Within ML-DFT (r2SCAN), non-crystalline La–Al–Si–Ta–O (17.4 at.% La, 9.3 at.% Al, 6.3 at.% Si, 4.1 at.% Ta and 62.9 at.% O) (remark: a learned potential made the glass) is found to have an estimated E_g including tail states of 4.31 eV. amorphous Sb17Si18Se65 was studied in ML-r2SCAN+D3 (remark: a learned potential made the glass), where its estimated band gap E_g excluding band-tail states equals 1.94 eV. Within ML-hybrid DFT (HSE06), amorphous Ta0.45Sr0.42Si0.09Ti0.04O1.805 (remark: a learned potential made the glass) is found to have an estimated E_g including tail states of 4.93 eV. Within ML-hybrid DFT (HSE06), amorphous Ge28Te52S20 (remark: a learned potential made the glass) is found to have an estimated band gap E_g excluding band-tail states of 1.51 eV. Within ML-hybrid DFT (HSE06), amorphous Al0.96Sc0.04O1.5 (remark: a learned potential made the glass) is found to have an estimated E_g including tail states of 5.26 eV. Within ML-hybrid DFT (HSE06), amorphous S81Sb11Si8 (remark: a learned potential made the glass) is found to have an estimated band gap E_g excluding band-tail states of 2.61 eV. Within ML-r2SCAN+D3, amorphous Ga10Se7S83 (remark: a learned potential made the glass) is found to have an estimated band gap E_g excluding band-tail states of 1.85 eV. amorphous Ga22Si5Se73 was studied in ML-hybrid DFT (HSE06) (remark: a learned potential made the glass), where its estimated band gap E_g excluding band-tail states equals 2.00 eV. Within ML-r2SCAN+D3, amorphous Mg13Ge15Sb16S42Se14 (remark: a learned potential made the glass) is found to have an estimated band gap E_g excluding band-tail states of 2.03 eV. Within ML-hybrid DFT (HSE06), amorphous Ta33Al29Sr28Si10 oxide (remark: a learned potential made the glass) is found to have an estimated E_g including tail states of 5.20 eV. amorphous La43Si31Sr26 oxide was studied in ML-DFT (r2SCAN) (remark: a learned potential made the glass), where its estimated E_g including tail states equals 4.16 eV. amorphous Si70Y30 oxynitride with 30% N was studied in ML-hybrid DFT (HSE06) (remark: a learned potential made the glass), where its estimated E_g including tail states equals 4.59 eV.